Estimates for ideal, clean interfaces

TaGe2(0001)/KCl(110) was studied in ML-predicted r2SCAN+rVV10 (remark: this method failed a lab check: work of separation), where its work of separation equals 0.6 J/m². Within ML-predicted r2SCAN+rVV10, hexagonal NbN(10-10)/Pt(111) is found to have a work of separation of 2.4 J/m². Within ML-predicted r2SCAN+rVV10, P6/mmm AlB2(10-12) on Cmcm TiSi2(001) is found to have a work of separation of 2.2 J/m². Co2B(110)/Zr5Al3C(0001) was studied in ML-predicted r2SCAN+rVV10, where its work of separation equals 4.6 J/m². ZnIn2Se4(001)/MgGeAs2(100) was studied in ML-predicted r2SCAN+rVV10, where its work of separation equals 1.6 J/m². AcCl3(10-10)/Mg4Ta2O9(0001) was studied in ML-predicted r2SCAN+rVV10, where its work of separation equals 0.3 J/m². V2GaC(10-10)/BaAg2(011) was studied in ML-predicted r2SCAN+rVV10, where its work of separation equals 1.1 J/m². Fm-3m InTe(111) on Pm-3m Cu3Au(100) was studied in ML-predicted r2SCAN+rVV10, where its work of separation equals 1.7 J/m². Cd(0001) on TaB(101) (CrB structure) was studied in ML-predicted r2SCAN+rVV10 (remark: this method has passed no lab check, and failed one on pairs that react), where its work of separation equals 2.2 J/m². CdP2(110)/trigonal GeO2(10-10) was studied in ML-predicted r2SCAN+rVV10, where its work of separation equals 1.6 J/m². Within ML-predicted r2SCAN+rVV10, LaRh2(100)/VIr3(100) is found to have a work of separation of 4.9 J/m². Within ML-predicted r2SCAN+rVV10, Ta2Si(211)/SiS2(110) (remark: this method failed a lab check: work of separation) is found to have a work of separation of 0.9 J/m². Within ML-predicted r2SCAN+rVV10, Pm-3m SrTl(110) on Fm-3m HfN(100) is found to have a work of separation of 1.3 J/m². Co2MnGe(100)/Nb(111) was studied in ML-predicted r2SCAN+rVV10, where its work of separation equals 4.8 J/m². Y2BiO2(001)/MgMoN2(10-12) was studied in ML-predicted r2SCAN+rVV10 (remark: this method failed a lab check: work of separation), where its work of separation equals 2.5 J/m². Within ML-predicted r2SCAN+rVV10, HfGe2(001)/CaPdF6(01-12) (remark: this method failed a lab check: work of separation) is found to have a work of separation of 2.6 J/m². Within ML-predicted r2SCAN+rVV10, Cu3Sn(100)/KNbO3(010) (remark: this method failed a lab check: work of separation) is found to have a work of separation of 0.8 J/m². Within ML-predicted r2SCAN+rVV10, Ag2GeO3(001)/Na2HgO2(001) is found to have a work of separation of 0.6 J/m². Within ML-predicted r2SCAN+rVV10, P63/mmc Tm(0001) on P63/mmc BaAgSb(0001) (remark: this method failed a lab check: work of separation) is found to have a work of separation of 1 J/m². Within ML-predicted r2SCAN+rVV10, R-3m PtCoO2(0001) on P42/mnm ZnF2(110) (remark: this method failed a lab check: work of separation) is found to have a work of separation of 1.8 J/m². Within ML-predicted r2SCAN+rVV10, V3Ge(110)/Ti2Se(110) is found to have a work of separation of 4 J/m². NbP(001)/Ba4As2O(001) was studied in ML-predicted r2SCAN+rVV10 (remark: this method failed a lab check: work of separation), where its work of separation equals 1.7 J/m². NiGe(001)/BaCu2Se2(100) was studied in ML-predicted r2SCAN+rVV10 (remark: this method failed a lab check: work of separation), where its work of separation equals 1.7 J/m². Within ML-predicted r2SCAN+rVV10, ZnSe(110)/SrMg2Bi2(0001) is found to have a work of separation of 0.6 J/m².